According to ML-r2SCAN+rVV10, the (010) surface plane of orthorhombic CsErCdTe3 in Cmcm (remark: 4f levels left out) has an ionization potential of 2.81 eV.
At the ML-r²SCAN level, the (110) surface of Ti2Sb2O9 in Pmmn shows an ionization potential of 8.08 eV.
According to ML-r²SCAN, the (010) surface plane of orthorhombic K2NaScAs2 in Ibam has an ionization potential of 2.25 eV.
At the ML-r2SCAN+rVV10 level, the (001) surface plane of orthorhombic Rb2SrBr4 in Pnma shows an ionization potential of 6.28 eV.